Yes — the room-temperature ML-estimated band gap of WSe1.8S0.2 is 0.69 eV.
MnSeO (#61) shows an ML-estimated bandgap of around 1.56 eV.
Bear in mind that ZnTeF has an ML-estimated band gap of 0.21 eV.
Y0.19Ga0.81N, ML-estimated band gap E_g: 2.8 eV (RT)
By comparison, the ML-estimated fundamental band gap of Co2MoS4 is 0.46 eV.
Specification: ML-estimated band gap of RbYGeTe4 (#19), 1.25 eV
As discussed, the ML-estimated fundamental band gap of Tl2CoGeO4 is 2.5 eV.
material=LaHSe, property=ML-estimated band gap, value=2.16 eV